However they are worded, all statements below give machine-learned estimates of the named method's results, not calculations or measurements. Some random noise has been added.

The table lists the estimated HSE Eb (neutral defects, energy released on pairing) for the Cl_O–Co_i center in wurtzite zinc oxide as about -0.4 eV.
The short answer is that the estimated HSE complex binding energy (neutral pair from neutral constituents, positive = bound) for a vacancy of Al next to interstitial Na in zinc-blende AlAs (F-43m) is about 3.4 eV.
In estimated HSE, the binding energy for neutral pair from neutral constituents (positive if bound) associated with the Na_i–Cl_O complex in Si2N2O (Cmc21, orthorhombic) is 0.3 eV.
The binding energy (positive if they attract) (between neutral defects) obtained with estimated HSE for La on Zn's site next to interstitial Al in wurtzite ZnO (P63mc) is about -0.7 eV.
According to estimated HSE, the pairing energy (positive if bound) for neutral defects for a nitrogen-on-oxygen substitution paired with a palladium interstitial in hexagonal lanthanum oxide equals 3.60 eV.
Within estimated HSE, the binding energy (positive if they attract) (between neutral defects) for a complex of Zr in an interstitial position and Au in an interstitial position in molybdenite (molybdenum disulphide) (P6$_3$/mmc, #194) comes to 0.8 eV.
We report the estimated HSE pairing energy (> 0 is attractive) for neutral defects for the complex formed by carbon incorporated on the selenium sublattice and bismuth incorporated on the selenium sublattice in ZnSe (zinc selenide) as 0.58 eV.
For a Mo(i)-Ru(i) pair in zinc-blende gallium arsenide, estimated HSE gives the binding energy (positive if they attract) (between neutral defects) as 0.97 eV.
The binding energy (positive if they attract) (between neutral defects) obtained with estimated HSE for ruthenium in an interstitial position next to vanadium in an interstitial position in C-type Sc2O3 is 0.4 eV.
At the estimated HSE level, the binding energy Eb (neutral pair from neutral constituents, positive = bound) for Mn incorporated on the Ga sublattice paired with an interstitial Zn atom in GaSb is 1.4 eV.
Evaluating the binding energy for neutral pair from neutral constituents (positive = bound) for tin on the indium site paired with a copper interstitial defect in CuAu-I ordered InGaAs2 (P-4m2, an ordered alloy) with estimated HSE gives about -0.1 eV.
For oxygen-site bromine complexed with aluminum-site iron (Br_O–Fe_Al) in θ-aluminum oxide (No. 12), we find the estimated HSE complex binding energy (neutral pair from neutral constituents, isolated defects minus complex) to be 2.07 eV.
Estimated HSE puts the binding energy of the complex for neutral pair from neutral constituents (positive means attraction) for a zirconium–cadmium defect pair (Zr_i–Cd_Sn) in α-SnO at 1.9 eV.
This section concerns N on Sb's site next to interstitial Pd in zinc-blende GaSb (F-43m), whose Eb (neutral defects, positive means attraction) in estimated HSE is 0.6 eV.
Property: complex binding energy (isolated defects minus complex) for neutral pair from neutral constituents; system: the H-Li pair (H_i–Li_i) in cubic BAs (F-43m); estimated HSE value: 1.4 eV.
Estimated HSE E_b (neutral defects, positive = bound) for Si on In's site next to interstitial Co in zinc-blende InP (F-43m): 0.9 eV.
